A fitted model's guesses for possibly hypothetical materials (not first-principles results):

We ran ML-r2SCAN+rVV10 on the A15 Nb3Au (100)/stannite Ag2ZnSnS4 (001) interface (remark: this method failed a lab check) and found that its work of separation W_sep is 2.95 J/m^2.
When amorphous Zn59In32Zr9 oxide is calculated with ML-DFT-r2SCAN (remark: a learned potential made the glass), the static relative permittivity is 15.4.
When the (001) surface of SrAlH5 (Pmn21) is calculated with ML-DFT-r2SCAN, the VBM depth below vacuum is 5.26 eV.
When Hg2NBr (P63/mmc) (temperature: 300) is calculated with ML-r2SCAN+rVV10, the average lattice thermal conductivity κ_L at 300 K without isotope scattering (Boltzmann transport equation, r2SCAN) is 1.26 W/(m·K).
When the (001) surface of KNaCaTaAs3 (Pnma) is calculated with ML-r2SCAN+rVV10, the VBM depth below vacuum is 3.31 eV.
When an amorphous SiO2–HfO2 dielectric stack incorporating a layer of Ti–Nd–O with cation fractions of 75% Ti and 25% Nd is calculated with ML-DFT-r2SCAN (remark: a learned potential made the glass; this method failed a lab check; the HfO2 is largely crystalline), the Vth change is -0.186 V.
When K-doped Ni at 500 K is calculated with ML-DFT-r2SCAN, the intergranular segregation free energy is -2.02 eV.
When a two-layer WAg2S4 slab is calculated with ML-r2SCAN+rVV10 (remark: this method failed a lab check), the ideal work of separation is 0.235 J/m^2.
We ran ML-DFT-r2SCAN on ClPd3 (P63/mmc) and found that its resistivity ρ at 300 K is 60 μΩ-cm.
When the (110) surface of CaLa2As2 (P4/mbm) is calculated with ML-r2SCAN+rVV10, the surface energy is 1.06 J/m^2.
We ran ML-DFT-r2SCAN on the (11-20) surface of Li3Ga5P6 (R3m) and found that its VBM depth below vacuum is 4.75 eV.
We ran ML-DFT-r2SCAN on YPdPt2Te2 (P-3m1) and found that its ħω_p is 4.17 eV.
When the (103) surface of Nb4Co5Sb5 (I-4) (from the bulk band edges) is calculated with ML-DFT-HSE06, the VBM depth below vacuum is 4.98 eV.
We ran ML-r2SCAN+rVV10 on InRuSe2 (R3m) and found that its enthalpy of formation is -0.33 eV/atom.
When the (110) surface of AuIrS2 (P2/c) (from the bulk band edges) is calculated with ML-r2SCAN+rVV10, the VBM depth below vacuum is 5.59 eV.
When a N-site vacancy (V_N) in LaZn2NbN4 (Pmn21) is calculated with ML-DFT-HSE06 (remark: further charges may be stable), the acceptor ionization energy (0/1-) is 2.69 eV.